* Ga<sub>2</sub>Te<sub>3</sub> [#44]: ML-r2SCAN+rVV10 and r2SCAN maximum longitudinal piezoelectric coefficient d<sub>33</sub>* 4.1 pC/N